Machine-learning estimates, not calculations

ML-predicted r²SCAN+rVV10 run on cotunnite-type BaH₂(001)/tetragonal AgLaOS(001) finished: work per unit area to separate the interface into two free surfaces = 1.63 J/m^2
ML-predicted r²SCAN+rVV10 run on tetragonal NbTe₄(100)/tetragonal Ca₄Sb₂O(001) (remark: this method failed a lab check: work of separation) finished: work per unit area to separate the interface into two free surfaces = 0.49 J/m^2
ML-predicted r²SCAN+rVV10 run on F-43m ScPdSb(100) on P42/mnm MgSb2O6(100) finished: work per unit area to separate the interface into two free surfaces = 2.09 J/m^2
ML-predicted r²SCAN+rVV10 run on P-62m TaN(11-20) on Fm-3m CoSi2(110) finished: work per unit area to separate the interface into two free surfaces = 2.34 J/m^2
ML-predicted r²SCAN+rVV10 run on Cu(001) bonded to TiAl-terminated Ti₃AlC(111) (remark: this method has passed no lab check, and failed one on pairs that react) finished: reversible work per unit area to separate the interface into two free surfaces = 3.79 J/m^2
ML-predicted r²SCAN+rVV10 run on C2/m Lu2Si2O7(010) on Fm-3m CaF2(111) finished: work per unit area to separate the interface into two free surfaces = 1.06 J/m^2
ML-predicted r²SCAN+rVV10 run on cubic LaZn(110)/tetragonal NiSi₃P₄(102) (remark: this method failed a lab check: work of separation) finished: work per unit area to separate the interface into two free surfaces = 2.28 J/m^2
ML-predicted r²SCAN+rVV10 run on Cu3Au-type VIr₃(110)/tetragonal CuGaS₂(101) (remark: this method failed a lab check: work of separation) finished: work per unit area to separate the interface into two free surfaces = 2.33 J/m^2
ML-predicted r²SCAN+rVV10 run on α-Tl(0001)/tetragonal FePt(101) finished: work per unit area to separate the interface into two free surfaces = 2.01 J/m^2
ML-predicted r²SCAN+rVV10 run on λ-LaBO₃(101)/ferroelectric orthorhombic HfO₂(100) finished: work per unit area to separate the interface into two free surfaces = 1.6 J/m^2
ML-predicted r²SCAN+rVV10 run on Fd-3m HfMo2(111) on P63/mmc NbSe2(0001) finished: work per unit area to separate the interface into two free surfaces = 2.74 J/m^2
ML-predicted r²SCAN+rVV10 run on MAX-phase Ti₂GaN(0001)/cubic PtAl(100) finished: work per unit area to separate the interface into two free surfaces = 4.11 J/m^2